Surrogate-model predictions

When Cl_O-Coᵢ in tetragonal strontium titanium oxide is calculated with ML-predicted HSE06 hybrid DFT (remark: shallow levels aren't counted), the (3+/2+) triple donor level above the valence band is 1.99 eV.
We ran ML-HSE06 hybrid DFT on Cd_Hf-W_Hf in m-hafnium dioxide and found that its Eb ((Cd_Hf–W_Hf)′ formed from Cd_Hf′′ + W_Hf•, positive = bound) is 0.68 eV.
We ran ML-estimated HSE06 hybrid DFT on Mg_Ga-Sr_Ga in gallium(III) phosphide (GaP) and found that its Eb (Fermi level at the valence band maximum, positive = bound) is 0.48 eV.
When a vacancy of O next to interstitial Mn in wurtzite ZnO (P63mc) is calculated with ML-HSE06 hybrid DFT (remark: shallow levels aren't counted), the (3+/2+) triple donor level above the valence band is 0.76 eV.